Formula	Symmetry	Case	Functional	Workfunction [eV]
Mn$_3$Co$_2$Si$_3$	P6$_3$/mcm	(10$\bar{1}$2) slab	ML-r2SCAN meta-GGA	4.6